However they are worded, all statements below give machine-learned estimates of the named method's results, not calculations or measurements. Some random noise has been added.

Checked the ML-estimated HSE06 defect-pair binding energy (all species neutral, positive for attraction) for a single Cl atom replacing N as a nearest neighbour of Ru on the Al sublattice in AlN and got about 1.3 eV.
The ML-estimated HSE06 value of the defect-pair binding energy for Mo on the Ge sublattice next to the Cl_i defect in rutile GeO2 (remark: all defects neutral) is 1.72 eV.
ML-estimated HSE06 | α-Al2O3 containing interstitial F and S at an interstitial site as nearest neighbours | pairing energy (isolated neutral defects minus neutral pair, positive if bound) | about 1.26 eV
What does ML-estimated HSE06 give for the pair dissociation energy (energy needed to split the neutral pair into isolated neutral defects) of As at a site normally held by N and a single H interstitial in adjacent positions in the GaN lattice? 0.75 eV.
With ML-estimated HSE06, the pair binding energy (energy of the isolated neutral defects minus that of the neutral pair) for the V_C defect and one Sc atom in place of a host Si atom side by side in SiC (P63mc) is 3.9 eV.
In the ML-estimated HSE06 description of Na at an interstitial site with interstitial Sc as its nearest neighbour in SiO2 (P3221), the binding energy (energy released when two neutral defects form a neutral pair) is 0.1 eV.
The entry for ZrO2 containing a single Li interstitial and the Zr_i defect as nearest neighbours (remark: all defects neutral) records the ML-estimated HSE06 defect-pair binding energy as 0.0 eV.
Next is the nearest-neighbour pair of Ta at a site normally held by Mo and Si occupying one Mo site in monolayer MoS2 (remark: all defects neutral), where ML-estimated HSE06 puts the binding energy at 0.55 eV.
The pair dissociation energy (energy needed to split the neutral pair into isolated neutral defects) for an interstitial Zr atom and a single Au interstitial side by side in SrTiO3, according to ML-estimated HSE06, is 1.1 eV.
Q: What is the ML-estimated HSE06 pair binding energy for a single Pt adatom directly beside the F-on-Se substitution in monolayer WSe2 (remark: all defects neutral)? A: about 1.36 eV.
For the 1NN complex of Bi at a site normally held by Zn with Cr substituting for Zn in ZnTe, the ML-estimated HSE06 association energy (energy released on pairing, with all species neutral) is 1.0 eV.
The ML-estimated HSE06 value of the neutral-pair binding energy (positive when the pair is more stable than its separate neutral parts) for a complex of one Cu atom adsorbed on the sheet and a single Br atom replacing S at nearest-neighbour separation in monolayer MoS2 is 1.6 eV.
